# Neural-network predictions for known or invented materials (not calculations)

Formula  Symmetry  System  Theory  Remark  Result
Hf3Ga2C2  P-3m1  (0001) surface  ML-r2SCAN meta-GGA  -  work function 4.41 eV
C8H5F3N2  P32  F on H's site, in the growth that favours it most  ML-r²SCAN with HSE06 band edges  further charges may be stable  defect formation energy with E_F halfway between the VBM and CBM 1.08 eV
CdZn3S4  I-42m  P on S's site  an ML model of the study of a defect (r²SCAN+rVV10, against HSE06's band edges, with one trapped carrier's self-interaction removed)  further charges may be stable  defect formation energy at mid-gap under the most favorable growth conditions 0.91 eV
In0.125Al0.0625Ga0.8125As/In0.3125Al0.5Ga0.1875P interface on a (001) AlP substrate  -  -  ML-HSE06+SOC  this method failed a lab check  conduction band discontinuity ΔE_c (positive if higher in In0.3125Al0.5Ga0.1875P) -0.13 eV
Tl4Ca3O9  R3  (10-14) surface  an ML model of the study of adsorption in HSE06 (starting from r²SCAN's structures)  -  OH adsorption energy (HSE06) 1.22 eV
La3MoAlS7 (11-20)  P63  from the bulk band edges  ML-HSE06 hybrid DFT  -  E_vac − E_VBM 3.53 eV
film of Y5Ge3 on Ga2AsP (110)  -  -  ML-r2SCAN meta-GGA  -  specific interfacial energy -0.79 J m⁻²
La4Ga3  R-3  -  ML-r2SCAN meta-GGA  -  E_f -0.55 eV atom⁻¹
CaAg4W3O12  P2/c  -  ML-HSE06 hybrid DFT  -  predicted energy band gap 3.41 eV
K3CeNp2Se6  C2/m  -  ML-HSE06 hybrid DFT  -  clamped-ion dielectric permittivity ε(∞) 5.14
ErBi on AlP(110)  -  -  ML-r2SCAN meta-GGA  -  specific interfacial energy 0.55 J m⁻²
Cr3Ta on an amorphous ZrO2 substrate  -  -  ML-r2SCAN meta-GGA  a learned potential made the glass  unrelaxed work of separation 3.41 J m⁻²
Ti3Te  P42/n  -  ML-r²SCAN+rVV10  -  predicted energy band gap 0.00 eV
amorphous Ga65Sc35 oxide  -  -  ML-r2SCAN meta-GGA  a learned potential made the glass  predicted E_g (with band tails) 3.52 eV
Nb4RhPt3  P4/mmm  -  ML-r2SCAN meta-GGA  -  predicted energy band gap 0.00 eV
amorphous B35H32N33 at 2.009 g/cm³  -  -  ML-r2SCAN meta-GGA  a learned potential made the glass  static relative permittivity ε_r 5.65
Y4PS4  I4/m  -  ML-r2SCAN meta-GGA  -  predicted energy band gap 0.00 eV
ZnSSe (Se content 37.5%)/Cd0.5625Hg0.4375Te0.625Se0.375 interface on a (001) Zn0.5625Mg0.4375S0.625Se0.375 substrate  -  -  ML-HSE06+SOC  this method failed a lab check  valence band discontinuity ΔE_v (positive if higher in ZnS0.625Se0.375) -1.45 eV
Li4Mn3Sb(PO4)4  P1  -  ML-r²SCAN+U  -  B_0 74 GPa
Se4AgZnI  P4/mmm  -  ML-r2SCAN meta-GGA  -  E_f -0.27 eV atom⁻¹
TlNbI3Br2Cl (010)  Cc  -  ML-r²SCAN+rVV10  -  E_surf 0.17 J m⁻²
Ni2PdSi  P4/mmm  -  ML-r2SCAN meta-GGA  -  E_f -0.41 eV atom⁻¹
Na2TlBr5  I4mm  -  ML-r²SCAN+rVV10  -  CBM effective mass 0.50 mₑ
KTl8SbTe6  P-3  -  ML-r²SCAN+rVV10  -  valence-band hole effective mass 0.43 mₑ